Estimates for ideal, clean interfaces

crystal & functional & remark & work of separation [J/m²] \\
\hline
Ti$_{2}$C (111) grown on NbBO$_{4}$ (100) & ML-r2SCAN+rVV10 & this method failed a lab check: work of separation & 4.03 \\
Zr$_{5}$Si$_{3}$ (10-10) grown on Zr$_{5}$Al$_{3}$C (10-10) & ML-r2SCAN+rVV10 & - & 4.11 \\
K(100)/Ag2BaSnSe4(001) & ML-r2SCAN+rVV10 & this method failed a lab check: work of separation & 1.31 \\
P-3m1 La2O3(0001) on R-3m GaGeTe(0001) & ML-r2SCAN+rVV10 & - & 0.41 \\
In (101) bonded to rutile-structured MgF$_{2}$ (100) & ML-r2SCAN+rVV10 & this method failed a lab check: a work of adhesion's change between two substrates & 0.26 \\
YH$_{2}$ (110) grown on BaMoO$_{4}$ (101) & ML-r2SCAN+rVV10 & this method failed a lab check: work of separation & 1.26 \\
SrSe (100) grown on Lu$_{2}$O$_{3}$ (100) & ML-r2SCAN+rVV10 & - & 0.88 \\
Pm-3n V3Si(111) on P213 PdGa(111) & ML-r2SCAN+rVV10 & - & 4.43 \\
NbP (103) grown on Ta$_{5}$B$_{6}$ (010) & ML-r2SCAN+rVV10 & - & 3.86 \\
ZrGe (001) grown on TaB$_{2}$ (0001) & ML-r2SCAN+rVV10 & - & 3.82 \\
PtCoO$_{2}$ (01-12) grown on Ag$_{2}$SeO$_{4}$ (011) & ML-r2SCAN+rVV10 & this method failed a lab check: work of separation & 1.16 \\
P63/mmc Be(0001) on Pm-3n Nb3Sn(111) & ML-r2SCAN+rVV10 & - & 3.38 \\
tetragonal HfO$_{2}$ (100) grown on Cu$_{2}$WS$_{4}$ (001) & ML-r2SCAN+rVV10 & - & 0.4 \\
Mo$_{5}$Si$_{3}$ (110) grown on FeCo (110) & ML-r2SCAN+rVV10 & - & 4.45 \\
P63/mmc Ti3Al(0001) on Fm-3m Au(110) & ML-r2SCAN+rVV10 & - & 3.62 \\
Y (0001) bonded to zircon-structured ScPO$_{4}$ (100) & ML-r2SCAN+rVV10 & this method failed a lab check: a work of adhesion's change between two substrates & 1.44 \\
Pnma SrNbO3(100) on Pnma CaSnO3(001) & ML-r2SCAN+rVV10 & this method failed a lab check: work of separation & 3.11 \\
HfTe$_{2}$ (0001) grown on MoB$_{2}$ (10-14) & ML-r2SCAN+rVV10 & - & 0.75 \\
LaSn$_{3}$ (110) grown on ZrGeTe$_{4}$ (010) & ML-r2SCAN+rVV10 & this method failed a lab check: work of separation & 0.67 \\
BaPd (111) grown on HfS$_{2}$ (0001) & ML-r2SCAN+rVV10 & this method failed a lab check: work of separation & 1.04 \\
Ho (10-10) grown on B$_{13}$C$_{2}$ (01-15) & ML-r2SCAN+rVV10 & - & 4.21 \\
TiAl (110) grown on Ni (111) & ML-r2SCAN+rVV10 & - & 4.46 \\
LuMg (110) grown on SnTe (100) & ML-r2SCAN+rVV10 & this method failed a lab check: work of separation & 1.76 \\
Dy (10-11) grown on PrMg$_{2}$ (111) & ML-r2SCAN+rVV10 & - & 2.09 \\